Estimated by a model fitted to DFT

formula	symmetry	case	functional	result
3C-SiC	-	complex of the vanadium interstitial and an aluminum dopant on a silicon site	surrogate HSE06	binding energy E_b (neutral pair from neutral constituents, > 0 is attractive) 2.63 eV
tungstenite (WS₂)	P6₃/mmc, no. 194	molybdenum–gallium complex (Mo_W–Ga_W)	surrogate HSE06	binding energy E_b (neutral pair from neutral constituents, > 0 is attractive) -0.07 eV
hexagonal GaN	-	copper–indium complex (Cuᵢ–In_Ga)	surrogate HSE06	binding energy E_b (neutral pair from neutral constituents, > 0 is attractive) 0.1 eV
monoclinic HfO₂	-	vacancy–silver complex (V_Hf–Ag_Hf)	ML-predicted HSE06	binding energy E_b (Ag_Hf[2-] + V_Hf[4-] -> (Ag_Hf-V_Hf)[6-], > 0 is attractive) -0.66 eV
low quartz (SiO₂)	-	niobium–barium complex (Nb_Si–Ba_Si)	ML-predicted HSE06	binding energy E_b (Ba_Si[2-] + Nb_Si[1-] -> (Ba_Si-Nb_Si)[3-], > 0 is attractive) -0.8 eV
Si-I	-	gallium–boron complex (Ga_Si–B_Si)	ML-HSE06	binding energy E_b (n-type limit, E_F = E_c, > 0 is attractive) -0.45 eV
bixbyite In₂O₃	Ia-3, no. 206	hydrogen–sulfur complex (Hᵢ–S_O)	surrogate HSE06	binding energy E_b (neutral pair from neutral constituents, > 0 is attractive) 0.15 eV
sapphire (Al₂O₃)	-	beryllium–arsenic complex (Beᵢ–As_O)	ML-predicted HSE06	binding energy E_b (neutral pair from neutral constituents, > 0 is attractive) 2.77 eV
rock-salt MgO	-	zinc–cadmium complex (Zn_Mg–Cd_Mg)	ML-HSE06	binding energy E_b (Cd_Mg[0] + Zn_Mg[0] -> (Cd_Mg-Zn_Mg)[0], > 0 is attractive) 0.09 eV
cubic GaP	-	zinc–calcium complex (Zn_Ga–Ca_Ga)	ML-predicted HSE06	binding energy E_b (n-type limit, E_F = E_c, > 0 is attractive) -0.34 eV
ZB GaAs	-	chlorine–aluminum complex (Clᵢ–Al_Ga)	estimated HSE06	binding energy E_b (Al_Ga[0] + Clᵢ[1-] -> (Al_Ga-Clᵢ)[1-], > 0 is attractive) 0.29 eV
cubic Sc2O3	Ia-3	Cd on Sc's site next to Nb on Sc's site	ML-predicted HSE06	binding energy E_b (Cd_Sc[0] + Nb_Sc[2+] -> (Cd_Sc-Nb_Sc)[2+], > 0 is attractive) 0.2 eV
monoclinic indium gallium zinc oxide InGaZnO₄	P2/m, no. 10	lithium–lanthanum complex (Li_Zn–La_Ga), an ordered alloy	ML-estimated HSE06	binding energy E_b (La_Ga[0] + Li_Zn[0] -> (La_Ga-Li_Zn)[0], > 0 is attractive) 0.41 eV
monoclinic hafnium zirconium oxide HfZrO₄	Pc, no. 7	tantalum–rhenium complex (Ta_Hf–Re_Hf), an ordered alloy	estimated HSE06	binding energy E_b (Re_Hf[1-] + Ta_Hf[1+] -> (Re_Hf-Ta_Hf)[0], > 0 is attractive) 0.37 eV
β-Si₃N₄	-	silicon–arsenic complex (Si_N–As_Si)	surrogate HSE06	binding energy E_b (As_Si[1+] + Si_N[1+] -> (As_Si-Si_N)[2+], > 0 is attractive) 0.53 eV
wurtzite AlN	P63mc	Ag on Al's site next to Sn on Al's site	ML-estimated HSE06	binding energy E_b (n-type limit, E_F = E_c, > 0 is attractive) -0.49 eV
zinc-blende InP	F-43m	As on In's site next to interstitial Fe	ML-HSE06	binding energy E_b (As_In[0] + Feᵢ[1+] -> (As_In-Feᵢ)[1+], > 0 is attractive) 0.64 eV
beta-Ga₂O₃	C2/m, no. 12	scandium–phosphorus complex (Sc_Ga–P_Ga)	surrogate HSE06	binding energy E_b (P_Ga[0] + Sc_Ga[0] -> (P_Ga-Sc_Ga)[0], > 0 is attractive) 0.24 eV
h-BN	P63/mmc	W on B's site next to a vacancy of B	surrogate HSE06	binding energy E_b (neutral pair from neutral constituents, > 0 is attractive) 5.97 eV
α-quartz GeO2	P3121	Ga on Ge's site next to interstitial Cu	surrogate HSE06	binding energy E_b (neutral pair from neutral constituents, > 0 is attractive) 4.99 eV
zinc-blende SiGe	F-43m, no. 216	zinc–phosphorus complex (Zn_Ge–P_Si), an ordered alloy	estimated HSE06	binding energy E_b (n-type limit, E_F = E_c, > 0 is attractive) 1.04 eV
zinc-blende GaSb	F-43m	P on Ga's site next to interstitial Cl	surrogate HSE06	binding energy E_b (p-type limit, E_F = E_v, > 0 is attractive) 0.04 eV
rutile SnO₂	P4₂/mnm, no. 136	silicon–carbon complex (Si_Sn–C_O)	surrogate HSE06	binding energy E_b (neutral pair from neutral constituents, > 0 is attractive) 1.36 eV
cubic BAs	F-43m, no. 216	hydrogen–tellurium complex (Hᵢ–Te_As)	surrogate HSE06	binding energy E_b (E_F = E_v + E_g/2, > 0 is attractive) 0.86 eV
cubic diamond (C)	-	carbon–scandium complex (Cᵢ–Sc_C)	estimated HSE06	binding energy E_b (Sc_C[1-] + Cᵢ[0] -> (Sc_C-Cᵢ)[1-], > 0 is attractive) 2.53 eV
2H-WSe₂	P6₃/mmc, no. 194	molybdenum–manganese complex (Mo_W–Mn_W)	estimated HSE06	binding energy E_b (Mn_W[1-] + Mo_W[0] -> (Mn_W-Mo_W)[1-], > 0 is attractive) -0.13 eV
sinoite (Si₂N₂O)	-	beryllium–zinc complex (Beᵢ–Zn_Si)	ML-predicted HSE06	binding energy E_b (Zn_Si[1-] + Beᵢ[2+] -> (Zn_Si-Beᵢ)[1+], > 0 is attractive) 2.78 eV
wurtzite ZnO	P6₃mc, no. 186	nitrogen–aluminum complex (Nᵢ–Al_Zn)	ML-estimated HSE06	binding energy E_b (Al_Zn[1+] + Nᵢ[1-] -> (Al_Zn-Nᵢ)[0], > 0 is attractive) 1.05 eV
monoclinic ZrO₂	P2₁/c, no. 14	iodine–beryllium complex (I_O–Be_Zr)	ML-predicted HSE06	binding energy E_b (Be_Zr[1+] + I_O[2+] -> (Be_Zr-I_O)[3+], > 0 is attractive) 3.07 eV
alpha-SnO	P4/nmm, no. 129	zirconium–sulfur complex (Zr_Sn–S_O)	ML-predicted HSE06	binding energy E_b (neutral pair from neutral constituents, > 0 is attractive) -0.04 eV
molybdenite (MoS₂)	P6₃/mmc, no. 194	vacancy–niobium complex (V_Mo–Nb_Mo)	estimated HSE06	binding energy E_b (E_F = E_v + E_g/2, > 0 is attractive) -0.25 eV
HfSiO4	I41/amd	La on Hf's site next to interstitial H	ML-HSE06	binding energy E_b (La_Hf[1-] + Hᵢ[1-] -> (La_Hf-Hᵢ)[2-], > 0 is attractive) -0.09 eV